According to ML-r2SCAN+rVV10, C3H4N2OS [P2_1/c] has a hole effective mass mh* of 5.0 m0. According to ML-r²SCAN, Ba4Ti2AlBi3Pb2O18 [Amm2] has a hole effective mass mh* of 2.43 m0.